Approximate values from a learned model for real and hypothetical materials

ML-r2SCAN run on IrCo₂Y₆ (space group C2/m) finished: elastic shear modulus = 24.1 GPa
ML-r2SCAN run on La₃Y₃Sb₂O₁₄ (space group C2/m) finished: elastic shear modulus = 85 GPa